Surrogate-model predictions

## Pmmn TaNi3(010) on C2/m SrBi2O4(100)
surrogate r2SCAN+rVV10 results
remark: this method failed a lab check: work of separation
work of separation: 1.5 J/m²

## Fm-3m lead selenide (110) with a R-3m copper gallium oxide (01-12) overlayer
surrogate r2SCAN+rVV10 results
work of separation: 0.8 J/m²

## R-3m yttrium oxyfluoride (0001) with a P63mc lead iodide (0001) overlayer
surrogate r2SCAN+rVV10 results
work of separation: 0.2 J/m²

## Pm-3m potassium magnesium fluoride (110) with a Pbam Ru5Si3(110) overlayer
surrogate r2SCAN+rVV10 results
remark: this method failed a lab check: work of separation
work of separation: 0.8 J/m²

## Ia-3 scandium oxide (100) with a Pm-3m VTc(100) overlayer
surrogate r2SCAN+rVV10 results
remark: this method failed a lab check: work of separation
work of separation: 1.7 J/m²

## F-43m gallium phosphide (110) with a Fd-3m carbon(100) overlayer
surrogate r2SCAN+rVV10 results
work of separation: 3.6 J/m²

## Fm-3m LaMg3(110) with a Pm-3n tungsten(100) overlayer
surrogate r2SCAN+rVV10 results
work of separation: 3.1 J/m²

## I4/mmm barium orthoplumbate (112) with a P63/mmc carbon(0001) overlayer
surrogate r2SCAN+rVV10 results
remark: this method failed a lab check: work of separation
work of separation: 0.2 J/m²